Values estimated by a neural network (not calculations).

ML-r2SCAN+rVV10 predicts that Ga(010) on Ru-ended RuSi(111) (caesium chloride structure) (remark: this method failed a lab check) has an interface separation energy of 2.5 J m-2.